orthorhombic ordered Sc0.375Al0.375In0.25N (No. 20) by ML-r2SCAN (remark: without LO-TO splitting) → highest optical phonon frequency at Γ 762 cm^-1
orthorhombic BaSr2ZnTe4 (No. 23) by ML-r2SCAN+rVV10 (remark: without LO-TO splitting) → highest optical phonon frequency at Γ 174 cm^-1
Cu2Ni2O5 (P21) by ML-r2SCAN+U (remark: without LO-TO splitting) → highest optical phonon frequency at Γ 629 cm^-1
monoclinic Sm2MgZrO6 (No. 14) by ML-HSE06 (remark: without LO-TO splitting) → highest optical phonon frequency at Γ 684 cm^-1
monoclinic CaGa2O4 (No. 14) by ML-r2SCAN (remark: without LO-TO splitting) → highest optical phonon frequency at Γ 784 cm^-1
CaGeP2 (P213) by ML-r2SCAN (remark: without LO-TO splitting) → highest optical phonon frequency at Γ 392 cm^-1
triclinic YHf4Fe3Sb4O24 (No. 2) by ML-r2SCAN (remark: without LO-TO splitting) → highest optical phonon frequency at Γ 798 cm^-1
monoclinic Mg4CaO5 (No. 12) by ML-r2SCAN (remark: without LO-TO splitting) → highest optical phonon frequency at Γ 602 cm^-1